1. film of hexagonal Co (0001) on Sb2S3 (100), fit 2: ML-r2SCAN+rVV10 with HSE06 band edges (remark: this method failed a lab check) n-SBH 0.70 eV
2. monoclinic BiMoO (#13): ML-HSE06 predicted E_gap 0.00 eV
3. (100)-oriented orthorhombic Ca2BN2H surface (#62), from the bulk band edges: ML-r2SCAN valence band maximum below the vacuum level 3.54 eV
4. monoclinic FeO2 (#14), migration of the O vacancy, ion charge: -2, path: the easiest: ML-r2SCAN+U on a learned potential's paths activation energy for migration 0.99 eV
5. tetragonal Sr3Os2Au (#129): ML-r2SCAN E_form -0.17 eV per atom
6. (001)-oriented monoclinic Sr8Ga2Al surface (#12): ML-r2SCAN electron work function 2.57 eV
7. tetragonal AgCuHgGeS4 (#82), Ag-on-Hg antisite defect: ML-r2SCAN with HSE06 band edges (remark: further charges may be stable) (0/1-) level relative to the valence band maximum 0.03 eV
8. F-43m TiPtSn(110) on Fm-3m CaO(100): ML-r2SCAN+rVV10 with HSE06 band edges VBM of TiPtSn relative to CaO 3.11 eV